These calculated values have been blurred a little, so none is exact

crystal  system  method  remark  E(+8/+6) - E_VBM [eV]
monoclinic HfO2  S–S defect pair (S_O–S_O)  approximate HSE  the host may rearrange around S_O–S_O(+8); S_O–S_O(+8) may not be converged; S_O–S_O(+6) may not be converged; the host may rearrange around S_O–S_O(+6); a level of S_O–S_O may be missing  0.4